{"formula": "Sn₆V₂Ti", "sg": "C222", "xc": "ML-r²SCAN", "shear modulus of elasticity [GPa]": 62}
{"formula": "Ni2Pd4Zn5As2", "sg": "R-3m", "xc": "ML-r²SCAN", "shear modulus of elasticity [GPa]": 28.4}
{"formula": "Ti3VReNiO", "sg": "I41md", "xc": "ML-r²SCAN", "shear modulus of elasticity [GPa]": 103}
{"formula": "Y₂GeBi₂WO₁₁", "sg": "I4̄", "xc": "ML-r²SCAN", "shear modulus of elasticity [GPa]": 51}